Surrogate-model predictions (not calculations).

We ran ML-r²SCAN+D3 on amorphous Ga15Ge5Te80 (remark: a learned potential made the glass) and found that its energy of formation is -0.04 eV per atom.
We ran ML-r²SCAN+rVV10 with HSE06 band edges on P4/nmm SrHBr(001) on C2/c Y2SiO5(11-1) and found that its valence band offset (SrHBr relative to Y2SiO5) is 0.78 eV.
We ran ML-r²SCAN on MgZn3S4 (space group Pmn21) and found that its ε_∞ (r2SCAN) is 4.92.
We ran ML-r²SCAN on amorphous 81Sc2O3·9.5Ta2O5·9.5SiO2 (remark: a learned potential made the glass) and found that its predicted band gap including tail states is 3.95 eV.
We ran ML-r²SCAN+rVV10 on C6H6W2Se2 (space group #14) and found that its bulk modulus B is 22.6 GPa.
We ran ML-r²SCAN+U+rVV10 on Fe2TlPu3I3Cl12 (space group #160) and found that its predicted bandgap energy is 0.54 eV.
We ran ML-r²SCAN on the Ta2Co/3C-SiC (100) interface and found that its areal energy density of the interface is 1.79 J/m2.
When nickel vanadium oxide (Ni2V4O9) (space group #9) is calculated with ML-r²SCAN+U (remark: without LO-TO splitting), the highest phonon wavenumber at q = 0 (without LO–TO splitting) is 707 cm^-1.